Values estimated by a neural network

hexagonal ScFe₂Sb₃ in P6₃/mmc, #194, Fe_Sb–Sb_Fe double antisite, charge: 0 | ML-r2SCAN | formation energy of a close antisite pair 2.80 eV
triclinic Sr₃Mn₇Fe₃O₂₀ in P-1, #2, Sr_Fe–Fe_Sr double antisite, charge: 0 | ML-r²SCAN+U | formation energy of a close antisite pair 2.86 eV
tetragonal NaIrSi in P4/nmm, #129, Na_Ir–Ir_Na double antisite, charge: 0 | ML-r²SCAN+rVV10 | formation energy of a close antisite pair 3.62 eV
rhombohedral V₆Fe₇ in R-3m, #166, single Fe ↔ V site swap, charge: 0 | ML-r2SCAN | formation energy of a close antisite pair 0.10 eV